At the ML-r2SCAN+rVV10 level, amorphous Si0.83B0.17O1.39N0.35 (remark: a learned potential made the glass) shows a density of 2.30 g/cm³.

According to ML-r2SCAN+rVV10, amorphous Al0.81Si0.16Hf0.03O1.1N0.33 (remark: a learned potential made the glass) has a density of 3.33 g/cm³.

At the ML-DFT-r2SCAN level, amorphous Fe84Ta7Hf5C4 (at.%) (remark: a learned potential made the glass) shows a density of 9.10 g/cm³.

According to ML-r2SCAN+rVV10, amorphous (HfO2)0.655(Ta2O5)0.109(Nb2O5)0.103(ZrO2)0.133 (remark: a learned potential made the glass) has a density of 7.82 g/cm³.

At the ML-r2SCAN+rVV10 level, amorphous SiO2–TeO2–Al2O3 (83.8 mol% SiO2, 11.5 mol% TeO2, 4.7 mol% Al2O3) (remark: a learned potential made the glass) shows a density of 2.64 g/cm³.

At the ML-r2SCAN+rVV10 level, amorphous (Al2O3)0.379(TiO2)0.483(SiO2)0.138 (remark: a learned potential made the glass) shows a density of 3.36 g/cm³.

According to ML-r2SCAN+rVV10, amorphous (Ta2O5)0.336(ZnO)0.35(Nb2O5)0.124(ZrO2)0.19 (remark: a learned potential made the glass) has a density of 6.56 g/cm³.

According to ML-r2SCAN+rVV10, amorphous Si0.55Ca0.32Sr0.13O0.49N0.71 (remark: a learned potential made the glass) has a density of 3.18 g/cm³.

According to ML-r2SCAN+rVV10, amorphous La47B46Ti7 oxynitride with 17% N (remark: a learned potential made the glass) has a density of 4.89 g/cm³.

At the ML-r2SCAN+rVV10 level, amorphous Ga33Ge11Si19Te37 (at.%) (remark: a learned potential made the glass) shows a density of 4.99 g/cm³.

At the ML-r2SCAN+rVV10 level, amorphous Ta5Sb69Se26 (at.%) (remark: a learned potential made the glass) shows a density of 6.00 g/cm³.

At the ML-r2SCAN+rVV10 level, amorphous Ge12Sb3Te3Se82 (at.%) (remark: a learned potential made the glass) shows a density of 4.33 g/cm³.

At the ML-DFT-r2SCAN level, amorphous Co54Ta18Zr12B16 (at.%) (remark: a learned potential made the glass) shows a density of 10.30 g/cm³.

At the ML-r2SCAN+rVV10 level, amorphous (SiO2)0.753(TiO2)0.216(Al2O3)0.031 (remark: a learned potential made the glass) shows a density of 2.44 g/cm³.

According to ML-DFT-r2SCAN, amorphous Fe80Y13Co7 (at.%) (remark: a learned potential made the glass) has a density of 7.00 g/cm³.

According to ML-r2SCAN+rVV10, amorphous (HfO2)0.802(Y2O3)0.198 (remark: a learned potential made the glass) has a density of 8.13 g/cm³.

At the ML-r2SCAN+rVV10 level, amorphous Al0.57Si0.28Hf0.15O1.1N0.41 (remark: a learned potential made the glass) shows a density of 4.22 g/cm³.

At the ML-DFT-r2SCAN level, amorphous Fe70Ni11B16C3 (at.%) (remark: a learned potential made the glass) shows a density of 7.50 g/cm³.

At the ML-r2SCAN+rVV10 level, amorphous Sb16Se67S17 (at.%) (remark: a learned potential made the glass) shows a density of 4.30 g/cm³.

At the ML-r2SCAN+rVV10 level, amorphous In25Ge34Se41 (at.%) (remark: a learned potential made the glass) shows a density of 5.40 g/cm³.

According to ML-r2SCAN+rVV10, amorphous Ir69La14Al11Nb6 oxide (remark: a learned potential made the glass) has a density of 7.52 g/cm³.

According to ML-r2SCAN+rVV10, amorphous Ge48As11Sb23Se18 (at.%) (remark: a learned potential made the glass) has a density of 5.34 g/cm³.

At the ML-r2SCAN+rVV10 level, amorphous W18Se54S28 (at.%) (remark: a learned potential made the glass) shows a density of 4.70 g/cm³.

At the ML-r2SCAN+rVV10 level, amorphous Si0.71La0.21Al0.08O0.69N0.78 (remark: a learned potential made the glass) shows a density of 3.83 g/cm³.

According to ML-r2SCAN+rVV10, amorphous HfO2–La2O3–SiO2 (87.1 mol% HfO2, 7.5 mol% La2O3, 5.4 mol% SiO2) (remark: a learned potential made the glass) has a density of 8.65 g/cm³.

According to ML-r2SCAN+rVV10, amorphous Hf68Ti17La10Nb5 oxide (remark: a learned potential made the glass) has a density of 8.02 g/cm³.

At the ML-r2SCAN+rVV10 level, amorphous TiO2–HfO2 (70 mol% TiO2, 30 mol% HfO2) (remark: a learned potential made the glass) shows a density of 5.72 g/cm³.

According to ML-r2SCAN+rVV10, amorphous Hf43Ba37Al20 oxynitride with 8% N (remark: a learned potential made the glass) has a density of 6.53 g/cm³.

At the ML-r2SCAN+rVV10 level, amorphous Ge17Se76Te7 (remark: a learned potential made the glass) shows a density of 4.32 g/cm³.

According to ML-r2SCAN+rVV10, amorphous Al0.7B0.21Ta0.09O0.5N0.72 (remark: a learned potential made the glass) has a density of 3.81 g/cm³.

According to ML-DFT-r2SCAN, amorphous W59Ta30Cu11 (at.%) (remark: a learned potential made the glass) has a density of 16.60 g/cm³.

At the ML-r2SCAN+rVV10 level, amorphous Ge38Se27Te35 (remark: a learned potential made the glass) shows a density of 4.99 g/cm³.